Estimates from a network trained on simulations for possibly hypothetical materials.

Calculations on Y3CuSnSe7 (P63) with ML-DFT (r2SCAN) yield a clamped-ion dielectric permittivity ε(∞) of 8.4.
With ML-r²SCAN+rVV10, we obtain for MoO2(100) (tugarinovite structure) with an Al(001) overlayer (remark: this method failed a lab check) an interfacial work of separation of 1.92 J/m^2.
Calculations on Sn(100)/1L SnSe2 with ML-r²SCAN+rVV10 yield an unrelaxed W_sep of 0.70 J/m^2.
Calculations on CsMgBr3 (Pm-3m) with ML-DFT (r2SCAN) yield a mh* of 1.57 m0.
Calculations on Tm2TeO6 (P321) with ML-DFT (r2SCAN) (remark: 4f levels left out) yield a predicted VBM–CBM gap of 3.95 eV.
Calculations on monolayer α-In2Se3 (tetrahedral In down) on Co(0001) with ML-r²SCAN+rVV10 with HSE06 band edges (remark: this method failed a lab check) yield a Schottky barrier Φn of 0.14 eV.
With ML-r²SCAN with hybrid band edges, we obtain for a-TaO1.82N0.45/GaN (remark: a learned potential made the glass; this method failed a lab check) a conduction band offset (CBO, barrier for electrons) of 0.81 eV.
Calculations on OsNi15Sr16O48 (Cm) with ML-hybrid DFT (HSE06) yield a predicted VBM–CBM gap of 1.99 eV.
With ML-DFT (r2SCAN), we obtain for InSi7 (R3m) an E_f of 0.09 eV atom⁻¹.
With ML-r²SCAN+U+rVV10, we obtain for rubidium magnesium chloride (P6_3/mmc) an E_f of -2.25 eV atom⁻¹.
With ML-DFT (r2SCAN), we obtain for the (001) Tl2CuSm surface (I4/mmm) an electron work function of 3.88 eV.
With ML-r²SCAN+U, we obtain for CrNdCaO4 (Cmc2_1) (remark: without LO-TO splitting) a maximum zone-center phonon frequency (no LO-TO splitting) of 720 cm-1.
Calculations on the (01-12) PdBa3As2 surface (R-3m) with ML-DFT (r2SCAN) yield an ionization energy of 2.37 eV.
With ML-DFT (r2SCAN), we obtain for the (010) Bi3Rh2Sr3 surface (Cmcm) a DFT-r2SCAN adsorption energy of atomic oxygen of -0.66 eV.
Calculations on the (1-10) yttrium arsenate surface (P-1) (from the bulk band edges) with ML-hybrid DFT (HSE06) yield an ionization energy of 8.74 eV.
Calculations on a S-site vacancy in silver aluminum sulfide (P-4m2) with ML-DD-RSH-CAM (remark: further charges may be stable) yield an acceptor ionization energy (0/−) of 2.49 eV.